{"compound": "K5GaSe4", "space_group": "P21/c", "method": "ML-r2SCAN+rVV10", "directionally averaged lattice thermal conductivity κl at 300 K for a monoisotopic composition (Peierls–Boltzmann equation, r2SCAN) [W/m-K]": 0.4}
{"compound": "MgSc3In8Co4", "space_group": "P-6m2", "method": "ML-r²SCAN", "plasma frequency [eV]": 2.3}